Estimated by a model fitted to DFT

Formula	Theory	Remark	Result
hexagonal Ti$_5$Si$_3$(0001) on top of cubic Ba$_3$SnO(111)	surrogate r2SCAN+rVV10	-	work of separation (WoS) 2.1 J/m²
orthorhombic YGe(111) on top of trigonal SrMg$_2$Bi$_2$(10$\bar{1}$1)	surrogate r2SCAN+rVV10	this method failed a lab check: work of separation	work of separation (WoS) 0.95 J/m²
antifluorite Rh$_2$P(110) on top of cubic Li$_2$S(110)	surrogate r2SCAN+rVV10	this method failed a lab check: work of separation	work of separation (WoS) 1.56 J/m²
P6/mmm YSi2(11-20) on Pm-3m Ca3PN(100)	surrogate r2SCAN+rVV10	this method failed a lab check: work of separation	work of separation (WoS) 1.35 J/m²
hexagonal LaGa$_2$(0001) on top of trigonal MgI$_2$(0001)	surrogate r2SCAN+rVV10	this method failed a lab check: work of separation	work of separation (WoS) 0.72 J/m²
rock-salt LiI(100) on top of tetragonal AgGaS$_2$(101)	surrogate r2SCAN+rVV10	-	work of separation (WoS) 0.34 J/m²
rhombohedral GaBO$_3$(10$\bar{1}$4) on top of cubic KBr(100)	surrogate r2SCAN+rVV10	-	work of separation (WoS) 0.42 J/m²
fcc Au(110) on top of orthorhombic Ba$_2$ZnSb$_2$(010)	surrogate r2SCAN+rVV10	this method failed a lab check: work of separation	work of separation (WoS) 1.52 J/m²
cubic Ar(100) on top of rhombohedral KSmS$_2$(0001)	surrogate r2SCAN+rVV10	-	work of separation (WoS) 0.08 J/m²
body-centered tetragonal In(110) on top of tetragonal ZnF$_2$(110)	surrogate r2SCAN+rVV10	this method failed a lab check: work of separation	work of separation (WoS) 0.49 J/m²
cubic SrS(100) on top of cubic K$_2$SnCl$_6$(100)	surrogate r2SCAN+rVV10	-	work of separation (WoS) 0.19 J/m²
hexagonal VB$_2$(10$\bar{1}$1) on top of cubic NaF(100)	surrogate r2SCAN+rVV10	this method failed a lab check: work of separation	work of separation (WoS) 0.36 J/m²
monoclinic Ir$_4$Si$_5$(100) on top of fcc Co(111)	surrogate r2SCAN+rVV10	-	work of separation (WoS) 3.24 J/m²
fcc Ag(100) on top of monoclinic TaON(11$\bar{1}$)	surrogate r2SCAN+rVV10	this method failed a lab check: work of separation	work of separation (WoS) 1.03 J/m²
Immm K2PtS2(001) on Fm-3m KI(110)	surrogate r2SCAN+rVV10	-	work of separation (WoS) 0.4 J/m²
hexagonal CdS(10$\bar{1}$0) on top of anti-PbCl2-type Cs$_2$S(101)	surrogate r2SCAN+rVV10	-	work of separation (WoS) 0.49 J/m²
half-Heusler LiZnP(110) on top of cubic CeO$_2$(110)	surrogate r2SCAN+rVV10	-	work of separation (WoS) 1.84 J/m²
R-3m HgIn(01-12) on P6/mmm LaCu2(10-10)	surrogate r2SCAN+rVV10	-	work of separation (WoS) 2.05 J/m²
rhombohedral MoB$_2$(10$\bar{1}$4) on top of hexagonal WB$_2$(10$\bar{1}$2)	surrogate r2SCAN+rVV10	-	work of separation (WoS) 4.56 J/m²
bcc Na(100) on top of cubic MgAu(110)	surrogate r2SCAN+rVV10	-	work of separation (WoS) 0.95 J/m²
P6/mmm YCu5(10-10) on Cmcm SrSn(001)	surrogate r2SCAN+rVV10	-	work of separation (WoS) 1.64 J/m²
orthorhombic Ag$_3$PS$_4$(100) on top of tetragonal BaZrN$_2$(001)	surrogate r2SCAN+rVV10	-	work of separation (WoS) 1.12 J/m²
P63/mcm Ti5Si3(10-10) on P4/nmm TmOI(001)	surrogate r2SCAN+rVV10	this method failed a lab check: work of separation	work of separation (WoS) 0.92 J/m²
Re(0001) on GeO2(100) (rutile structure)	surrogate r2SCAN+rVV10	this method failed a lab check: a work of adhesion's change between two substrates	interfacial cleavage energy 1.71 J/m²